Machine-learning estimates, not calculations

Within surrogate HSE06, a complex of Mo replacing an Al atom and substitutional Ta on the Al sublattice in w-AlN (remark: shallow levels aren't counted) is found to have a transition level below conduction band (+3/+2) of 3.43 eV.

The Ta_Hf-Li_i complex in monoclinic HfO2 [P21/c] was studied in ML-HSE06 (remark: shallow levels aren't counted), where its distance of the +2/+1 level below the conduction band equals 1.45 eV.

Within surrogate HSE06, silver in place of one beryllium atom next to silicon replacing a beryllium atom in wurtzite BeO [P63mc] (remark: shallow levels aren't counted) is found to have a transition level below conduction band (+2/+1) of 8.26 eV.

Y substituting for Zr immediately neighbouring As at a site normally held by Hf in HfZrO4 [Pc] (an ordered alloy) was studied in estimated HSE06 (remark: shallow levels aren't counted), where its 0/-2 thermodynamic level below the CBM equals 1.98 eV.

Within estimated HSE06, the 1NN complex of Ca on the Si sublattice with Pd on the Si sublattice in silicon (remark: shallow levels aren't counted) is found to have a depth of the +1/0 level below the CBM of 0.96 eV.

A complex of Nb on the Si site and interstitial Si in low quartz (SiO2) was studied in ML-predicted HSE06 (remark: shallow levels aren't counted), where its +2/+1 transition level relative to the CBM (downward) equals 5.23 eV.

Within estimated HSE06, a nearest-neighbor pair of La in place of one Ga atom and Al in place of one Zn atom in crystalline InGaZnO4, with Ga and Zn ordered in rows (remark: shallow levels aren't counted) is found to have a charge transition level (+2/+1) below the conduction band minimum of 2.93 eV.

Within estimated HSE06, iodine substituting for oxygen paired with a Fe_i interstitial in alpha-SnO [P4/nmm] (remark: shallow levels aren't counted) is found to have a transition level below conduction band (+3/+2) of 0.37 eV.

W on In's site next to interstitial Li in cubic In2O3 was studied in ML-predicted HSE06 (remark: shallow levels aren't counted), where its charge transition level (+4/+3) below the conduction band minimum equals 0.3 eV.

Within ML-estimated HSE06, Ge substituting for Mg as a nearest neighbour of a single Te atom replacing O in MgO [Fm-3m] (remark: shallow levels aren't counted) is found to have a CBM-referenced depth of ε(+4/+2) of 5.98 eV.

A vacancy on the Ge sublattice and Te substituting for Ge side by side in diamond-cubic Ge was studied in ML-predicted HSE06 (remark: shallow levels aren't counted), where its charge transition level (0/-1) below the conduction band minimum equals 0.52 eV.

S on O's site next to Si on Al's site in α-Al2O3 [R-3c] was studied in ML-HSE06 (remark: shallow levels aren't counted), where its depth of the -2/-3 level below the CBM equals 0.36 eV.

The 1NN complex of substitutional Te on the O site with one Ga atom in place of a host O atom in tetragonal SrTiO3 was studied in ML-estimated HSE06 (remark: shallow levels aren't counted), where its energy of the +5/+3 transition below the conduction band bottom equals 1.62 eV.

Within ML-estimated HSE06, an Ag atom occupying a B site next to Ge replacing a B atom in h-BN (remark: shallow levels aren't counted) is found to have a transition level below conduction band (0/-1) of 3.41 eV.

Calcium in place of one gallium atom paired with a Lu_Ga substitution in alpha-GaN was studied in ML-predicted HSE06 (remark: shallow levels aren't counted), where its transition level below conduction band (+1/0) equals 3.1 eV.

Within ML-HSE06, a nearest-neighbor pair of a W_In substitution and an I_As substitution in CuAu-I ordered InGaAs2 [P-4m2] (an ordered alloy) (remark: shallow levels aren't counted) is found to have a distance of the +3/+2 level below the conduction band of 0.28 eV.

Within surrogate HSE06, H at an interstitial site adjacent to the Zr_Zn substitutional defect in zinc-blende ZnSe (remark: shallow levels aren't counted) is found to have a E_C − ε(+3/+1) of 1.77 eV.